| formula | symmetry | method | m$_e$* [m_e] |
|---|---|---|---|
| Al$_4$As$_2$Se$_3$ | Cc, no. 9 | ML-DFT (r2SCAN) | 0.4 |
| YTaF$_8$ | P2$_1$/c, no. 14 | ML-DFT (r2SCAN) | 14 |
| Ba$_6$SbP$_2$O$_{23}$ | P6$_3$, no. 173 | ML-HSE06 with spin-orbit coupling where it matters | 15 |
| Sr5La4Cu7AsS13 | P-1 | ML-DFT (r2SCAN) | 1.0 |
| Na3Fe3TiO8 | P-1 | ML-r2SCAN+U | 6 |
| Cd2Zn2PSe2Br | Cc | ML-r2SCAN+rVV10 | 0.16 |
| Ba8Sr4Fe2B4O21 | P21 | ML-DFT (r2SCAN) | 27 |
| Na$_2$MgF$_4$ | I4/mmm, no. 139 | ML-DFT (r2SCAN) | 0.6 |
| Rb$_2$TiBr$_4$F$_2$ | P2/m, no. 10 | ML-r2SCAN+rVV10 | 6 |
| EuAg2SiS4 | I222 | ML-HSE06 with spin-orbit coupling where it matters, over all directions | 0.3 |
| Co$_2$FeSbO$_6$ | Pna2$_1$, no. 33 | ML-r2SCAN+U | 7 |
| SnSb$_2$F$_8$ | C2/m, no. 12 | ML-r2SCAN+rVV10 | 1.1 |
| Rb$_5$KBi$_2$ | P$\bar{6}$m2, no. 187 | ML-r2SCAN+rVV10 | 0.12 |
| GdBi$_2$O$_4$I | P4/mmm, no. 123 | ML-DFT (r2SCAN) | 0.25 |
| RbYMgBr$_6$ | P$\bar{3}$1c, no. 163 | ML-r2SCAN+rVV10 | 4 |
| CeSiTe8P2 | C2/c | ML-r2SCAN+rVV10 | 10 |